Rough figures, taken from calculations and perturbed at random.

The approximate HSE number for the migration barrier in all three dimensions of V(Si)-mediated Ge(Si) diffusion in 3C-silicon carbide (neutral, unpaired electrons: 2) is about 5.31 eV.
Estimated (2−/3−) charge transition level above the VBM for the P(Si)–Ti(Si) pair in beta-silicon nitride (remark: some electrons of P_Si–Ti_Si(-3) may be the host's own) (approximate PBE0): about 6.21 eV.
In this work, the (+/0) charge transition level above the VBM for the Hf(La)–Sr(La) pair in hexagonal lanthanum oxide at the approximate r²SCAN level is about -0.08 eV.
If you need the acceptor ionization energy (0/−) for the Sn(Si)–Zr(Si) pair in α-quartz silica (remark: the host may rearrange around Sn_Si–Zr_Si(-1)), approximate r²SCAN gives about 5.24 eV.
With exchange and correlation described by approximate r2SCAN+rVV10 with HSE06 band edges, the conduction band offset (PbZrO3 relative to LaOF) for PbZrO3 (001) [Pbam]/LaOF (100) [P4/nmm] is -1.09 eV.
At the approximate r2SCAN+rVV10 with HSE06 band edges level, the conduction band offset (Ag3PS4 relative to RbLuSe2) for Ag3PS4 (110) [Pmn2_1]/RbLuSe2 (10-11) [R-3m] is -1.0 eV.
[approximate r²SCAN] The migration barrier in all three dimensions for interstitial Ni (Ni(i)) diffusion in zinc-blende gallium arsenide (+1 charge state, unpaired electrons: 1) is 0.25 eV.
Approximate r²SCAN unrelaxed work of adhesion for the a-SiO2/Zn3Ir interface (remark: a learned potential made the glass): about 0.22 J m⁻².
Entry for interstitial Ge (Ge(i)) diffusion in tetragonal strontium titanate (+4 charge state): approximate HSE migration barrier in all three dimensions = 0.75 eV.
The short answer is that the approximate HSE06 with spin–orbit coupling conduction band offset (In0.75Ga0.25As relative to InAs0.1875P0.8125) for InAs0.1875P0.8125/In0.75Ga0.25As on InP(001) is -0.35 eV.
In the case of B_Al or B_In at the In0.5Al0.5As/InP(001) interface (1.43×10¹⁴ per cm²), the band offset shift (In0.5Al0.5As − InP) from approximate r²SCAN is 0.0 eV.
The approximate r²SCAN value of the migration barrier in all three dimensions for Mo migration by the interstitial mechanism in ZnTe (F-43m, zinc-blende, charge 0) (remark: The search reached its limit of time before it had tried every likely hop, so a lower path is likelier than usual; At the highest saddle the closed shell isn't the lowest electronic state; If the spin changes on the way, to 4 unpaired electrons, the barrier in r2SCAN could be as low as 0.58 eV; If the spin changes on the way, to 4 unpaired electrons, the barrier in HSE06 could be as low as 0.59 eV; If the spin changes on the way, to 2 unpaired electrons, the barrier in r2SCAN in the smaller cell could be as low as 1.16 eV) is about 1.65 eV.
Applied to In2O3 (110) [Ia-3]/HfO2 (110) [Pca2_1], approximate r2SCAN+rVV10 with HSE06 band edges gives the conduction band offset (In2O3 relative to HfO2) as about -3.66 eV.
The approximate HSE result for the site-energy difference ΔE (Al0.25Ga0.75As interior − GaAs interior) of Mn_Al or Mn_Ga at the Al0.25Ga0.75As/GaAs(001) interface (1.56×10¹⁴ per cm²) is about 0.1 eV.
Next is Re migration by the vacancy mechanism in Ag (Fm-3m, fcc, on Ag's site, paired with a vacancy of Ag) (remark: The lowest form has the vacancy as far from the guest as the definition allows, so they may repel, and be kept together only by the definition), where approximate r²SCAN puts the monovacancy formation energy at 1.4 eV.
